Estimates for ideal, clean interfaces

Pd(100) (Fm-3m)/Na2S5(110) (Pnma) interface
functional: estimated r2SCAN+rVV10
remark: this method failed a lab check: work of separation
work of separation: 1.87 J/m²

Fe(100) (Im-3m)/ScTe(10-13) (P63/mmc) interface
functional: estimated r2SCAN+rVV10
work of separation: 2.88 J/m²

film of NiAl(110) on ZrO2(110) (polar orthorhombic hafnia structure)
functional: estimated r2SCAN+rVV10
remark: this method failed a lab check: a work of adhesion's change between two substrates
work of separation: 1.65 J/m²

P42/mnm MoO2(101) on Fd-3m LaRh2(111)
functional: estimated r2SCAN+rVV10
work of separation: 2.78 J/m²

Fm-3m TaN(100) on R-3m LiRhO2(0001)
functional: estimated r2SCAN+rVV10
remark: this method failed a lab check: work of separation
work of separation: 0.88 J/m²

V3B2(100) (P4/mbm)/Pd4Se(110) (P-421c) interface
functional: estimated r2SCAN+rVV10
work of separation: 5.04 J/m²

P4/mmm TiAl(001) on P63mc CdS(11-20)
functional: estimated r2SCAN+rVV10
remark: this method failed a lab check: work of separation
work of separation: 2.71 J/m²

V2AlC(10-10) (P63/mmc)/Te(10-10) (P3121) interface
functional: estimated r2SCAN+rVV10
remark: this method failed a lab check: work of separation
work of separation: 1.42 J/m²

NiSi2(111) (Fm-3m)/ScGe(001) (Cmcm) interface
functional: estimated r2SCAN+rVV10
work of separation: 1.88 J/m²

TaAs2(20-1) (C2/m)/TiIr3(100) (Pm-3m) interface
functional: estimated r2SCAN+rVV10
work of separation: 3.7 J/m²

P3112 V6C5(0001) on Pnma Cr3C(010)
functional: estimated r2SCAN+rVV10
work of separation: 6.74 J/m²

I4/mmm MoSi2(001) on Pm-3m Sc3InN(100)
functional: estimated r2SCAN+rVV10
work of separation: 3.67 J/m²

Bi(0001) (R-3m)/MoSe2(0001) (P63/mmc) interface
functional: estimated r2SCAN+rVV10
remark: this method failed a lab check: work of separation
work of separation: 0.36 J/m²

Nb3Te4(10-10) (P63/m)/HoTl(100) (Pm-3m) interface
functional: estimated r2SCAN+rVV10
work of separation: 2.18 J/m²

Li(111) (Im-3m)/PtSi(101) (Pnma) interface
functional: estimated r2SCAN+rVV10
work of separation: 2.74 J/m²

W(110) on TaB(101) (CrB structure)
functional: estimated r2SCAN+rVV10
remark: this method has passed no lab check, and failed one on pairs that react
work of separation: 4.78 J/m²